Estimates for ideal, clean interfaces

## I4/mmm WSi2(001) on I4/mcm Fe2B(211)
ML-predicted r²SCAN+rVV10 results
work of separation W_sep: 4.04 J m⁻²

## film of LaPb₃(111) (Pm3̄m) on Na(111) (Im3̄m)
ML-predicted r²SCAN+rVV10 results
work of separation W_sep: 0.78 J m⁻²

## Pm-3m SrHg(110) on Pm-3m YMg(100)
ML-predicted r²SCAN+rVV10 results
work of separation W_sep: 1.49 J m⁻²

## Fd-3m ZrW2(111) on Fm-3m Rh(100)
ML-predicted r²SCAN+rVV10 results
work of separation W_sep: 6.28 J m⁻²

## film of NiSb(101̄0) (P6₃/mmc) on NdOBr(001) (P4/nmm)
ML-predicted r²SCAN+rVV10 results
remark: this method failed a lab check: work of separation
work of separation W_sep: 0.23 J m⁻²

## film of TaB₂(101̄2) (P6/mmm) on BaHCl(001) (P4/nmm)
ML-predicted r²SCAN+rVV10 results
remark: this method failed a lab check: work of separation
work of separation W_sep: 0.74 J m⁻²

## film of GaAs(110) (F4̄3m) on CaTiO₃(010) (Pnma)
ML-predicted r²SCAN+rVV10 results
work of separation W_sep: 0.48 J m⁻²

## Zr(0001)–LaInO₃(010) interface
ML-predicted r²SCAN+rVV10 results
remark: this method failed a lab check: a work of adhesion's change between two substrates
work of separation W_sep: 4.11 J m⁻²

## Pnma IrGe(011) on C2/c Cu6Sn5(001)
ML-predicted r²SCAN+rVV10 results
work of separation W_sep: 2.35 J m⁻²

## film of LaGa₂(101̄1) (P6/mmm) on V₃B₂(201) (P4/mbm)
ML-predicted r²SCAN+rVV10 results
work of separation W_sep: 2.74 J m⁻²

## P4/mcc TaTe4(100) on Fm-3m Al(111)
ML-predicted r²SCAN+rVV10 results
work of separation W_sep: 0.62 J m⁻²

## film of YbIn(110) (Pm3̄m) on AgAlS₂(101) (I4̄2d)
ML-predicted r²SCAN+rVV10 results
remark: this method failed a lab check: work of separation
work of separation W_sep: 1.78 J m⁻²

## In(101)–SnO₂(101) interface
ML-predicted r²SCAN+rVV10 results
remark: this method failed a lab check: a work of adhesion's change between two substrates
work of separation W_sep: 1.35 J m⁻²

## P3121 Te(10-10) on Fm-3m NaI(100)
ML-predicted r²SCAN+rVV10 results
work of separation W_sep: 0.21 J m⁻²

## film of SrHg(100) (Pm3̄m) on CoGa₃(100) (P4₂/mnm)
ML-predicted r²SCAN+rVV10 results
work of separation W_sep: 2.05 J m⁻²

## film of ScNi₂(111) (Fd3̄m) on VN(100) (Fm3̄m)
ML-predicted r²SCAN+rVV10 results
work of separation W_sep: 2.77 J m⁻²

## film of Ti₆Ge₅(010) (Ibam) on K₂MgH₄(001) (I4/mmm)
ML-predicted r²SCAN+rVV10 results
remark: this method failed a lab check: work of separation
work of separation W_sep: 0.78 J m⁻²

## Pm-3m LaPb3(100) on Cmcm TlI(001)
ML-predicted r²SCAN+rVV10 results
remark: this method failed a lab check: work of separation
work of separation W_sep: 0.7 J m⁻²

## film of YZn(100) (Pm3̄m) on ZrN(100) (Fm3̄m)
ML-predicted r²SCAN+rVV10 results
work of separation W_sep: 2.13 J m⁻²

## P63/mmc Ti3SiC2(0001) on Pn-3m Cu2O(111)
ML-predicted r²SCAN+rVV10 results
remark: this method failed a lab check: work of separation
work of separation W_sep: 5.18 J m⁻²

## P63/mcm Hf5Ge3(10-10) on Cmcm ScSi(010)
ML-predicted r²SCAN+rVV10 results
work of separation W_sep: 2.89 J m⁻²

## film of HfRu(100) (Pm3̄m) on MgPd(110) (Pm3̄m)
ML-predicted r²SCAN+rVV10 results
work of separation W_sep: 3.25 J m⁻²

## film of PrH₂(110) (Fm3̄m) on HoTl(110) (Pm3̄m)
ML-predicted r²SCAN+rVV10 results
work of separation W_sep: 1.86 J m⁻²

## film of ZrSi₂(021) (Cmcm) on Li(110) (Im3̄m)
ML-predicted r²SCAN+rVV10 results
work of separation W_sep: 1.95 J m⁻²